Calculated results with some random noise added

Crystal & Case & Method & E(+1/0) − E_VBM [eV] \\
\hline
monoclinic HfO2 & complex of a Ta atom occupying a Hf site and Y at a Hf site & approximate HSE06 & 0.45 \\